{"formula": "Nb4NiSn2", "sg": "I4/mcm", "xc": "ML-r²SCAN", "resistivity times mean free path along worst axis [×10⁻¹⁶ Ω m²]": 28.4}
{"formula": "orthorhombic TeZn₂C₂", "sg": "Pnnm, no. 58", "xc": "ML-r²SCAN", "hole polaron binding [meV]": 23.8}
{"formula": "monoclinic Nb₆Sb₄Mo₅S₂₀", "sg": "Cm, no. 8", "xc": "ML-r2SCAN+rVV10", "size of the spin polarisation at Fermi level [%]": 4.3}
{"formula": "rhombohedral LaMgAsTe", "sg": "R3m, no. 160", "xc": "ML-r2SCAN and r2SCAN+rVV10", "highest polar longitudinal frequency [cm-1]": 274}
{"formula": "Ni2Te3O8", "sg": "C2/c", "case": "at 300 K", "xc": "ML-r2SCAN+U", "median lifetime (heat carriers) [ps]": 15.3}
{"formula": "triclinic CrLa₂SrO₆", "sg": "P-1, no. 2", "xc": "ML-r2SCAN+U", "mean sound speed [km/s]": 3.22}
{"formula": "MgNb6N3Cu6", "sg": "C2/m", "xc": "ML-r²SCAN", "states at Fermi level [per eV per atom]": 0.417}
{"formula": "trigonal ZnCTeO₆", "sg": "P312, no. 149", "case": "T/K = 300", "xc": "ML-r²SCAN", "median speed (heat carriers) [km/s]": 3.10}
{"formula": "orthorhombic Sn₂CuK", "sg": "Cmcm, no. 63", "xc": "ML-r²SCAN", "interband ε2 (2 eV)": 13.9}
{"formula": "triclinic CuCd₅Rb₅I₁₂", "sg": "P-1, no. 2", "xc": "ML-r2SCAN+rVV10", "vibrational free energy (200 K) [meV/atom]": -41.7}
{"formula": "MgIn4Hg3Se6S4", "sg": "C2/m", "xc": "ML-r2SCAN+rVV10 and r2SCAN", "hole polaron binding [meV]": 35}
{"formula": "orthorhombic AlGa₃Ca₂", "sg": "Fmmm, no. 69", "xc": "ML-r²SCAN", "reflectance (550 nm) [%]": 49.6}
{"formula": "LuAG (Al₅Lu₃O₁₂)", "xc": "ML-r²SCAN", "predicted gap slope with log volume [eV]": -0.80}
{"formula": "P3221 SiO2(10-10) on P-3m1 SrMg2Bi2(0001)", "xc": "ML-r2SCAN+rVV10 with HSE06 band edges", "conduction offset (film less substrate) [eV]": 2.18}
{"formula": "HfPo3O8", "sg": "Ia-3", "xc": "ML-HSE06", "predicted least direct gap [eV]": 4.32}
{"formula": "nickel-gold-phosphorus glass (49 at.% Ni, 46 at.% Au and 5 at.% P)", "xc": "ML-r²SCAN", "remark": "a learned potential made the glass", "mean coordination": 11.6}
{"formula": "cubic IrYAs", "sg": "P2₁3, no. 198", "case": "neutral iridium vacancy (V_Ir), Ir-rich chemical potentials", "xc": "ML-r2SCAN+rVV10", "change of net moment [μB]": 0.00}
{"formula": "hexagonal Sn₆Zn₆Tm", "sg": "P6/mmm, no. 191", "xc": "ML-r²SCAN", "reflectance (650 nm) [%]": 74.0}
{"formula": "orthorhombic Sn₁₁Ba₃", "sg": "Immm, no. 71", "xc": "ML-r²SCAN", "cohesive energy with spin-orbit coupling [eV/atom]": 3.13}
{"formula": "tetragonal Zr₄Ba₅TeO₁₄", "sg": "P4/mnc, no. 128", "xc": "ML-r²SCAN", "refractive index": 2.19}
{"formula": "monoclinic Sb₄O₅Br₂", "sg": "P2₁/c, no. 14", "xc": "ML-r2SCAN and r2SCAN+rVV10", "refractive index": 2.24}
{"formula": "triclinic Ir₂Rh₅W₂", "sg": "P-1, no. 2", "xc": "ML-r²SCAN", "states at the Fermi level [per eV per atom]": 0.81}
{"formula": "CaRu2Bi3", "sg": "Cmcm", "xc": "ML-r²SCAN", "interband ε2 (5 eV)": 10.0}
{"formula": "orthorhombic Mg₂CoSc₅", "sg": "Pbam, no. 55", "xc": "ML-r²SCAN", "largest spin moment within a sphere [μB]": 1.21}